# ML estimates for materials that may not exist

In0.78Mg0.14Si0.08O1.47 glass by ML-r²SCAN+rVV10 (remark: a learned potential made the glass) => Young's modulus 107 GPa
B0.66H0.26N0.08 glass (2.023 g/cc) by ML-r²SCAN+rVV10 (remark: a learned potential made the glass) => Young's modulus 215 GPa
non-crystalline Mo56W44 by ML-r²SCAN (remark: a learned potential made the glass; the modulus is about 15% above a fully relaxed glass's) => Young's modulus 197 GPa
non-crystalline Co71Fe11Nb7Ti11 by ML-r²SCAN (remark: a learned potential made the glass; the modulus is about 15% above a fully relaxed glass's) => Young's modulus 153 GPa
amorphous Zn81Ti12Fe7 oxide by ML-r²SCAN+rVV10 (remark: a learned potential made the glass) => Young's modulus 93 GPa
Al0.6P0.4OxNy glass (N/(N+O) = 0.15) by ML-r²SCAN+rVV10 (remark: a learned potential made the glass) => Young's modulus 117 GPa
W0.56Nb0.29Hf0.15O2.705 glass by ML-r²SCAN+rVV10 (remark: a learned potential made the glass) => Young's modulus 45 GPa
In15K27Se58 glass by ML-r²SCAN+rVV10 (remark: a learned potential made the glass) => Young's modulus 21 GPa
amorphous In77Hf23 oxide by ML-r²SCAN+rVV10 (remark: a learned potential made the glass) => Young's modulus 114 GPa
amorphous Sr oxynitride with 37% N by ML-r²SCAN+rVV10 (remark: a learned potential made the glass) => Young's modulus 41 GPa
As27Ga17Ge41Te15 glass by ML-r²SCAN+rVV10 (remark: a learned potential made the glass) => Young's modulus 54 GPa
Te0.62Ti0.38O2 glass by ML-r²SCAN+rVV10 (remark: a learned potential made the glass) => Young's modulus 59 GPa
amorphous La56Hf19B18Ca7 oxide by ML-r²SCAN+rVV10 (remark: a learned potential made the glass) => Young's modulus 85 GPa
amorphous Zr30Hf26Y23Ti21 oxide by ML-r²SCAN+rVV10 (remark: a learned potential made the glass) => Young's modulus 133 GPa
amorphous Zr42La31Si27 oxide by ML-r²SCAN+rVV10 (remark: a learned potential made the glass) => Young's modulus 96 GPa
amorphous Al71Ta15Mg14 oxynitride with 36% N by ML-r²SCAN+rVV10 (remark: a learned potential made the glass) => Young's modulus 165 GPa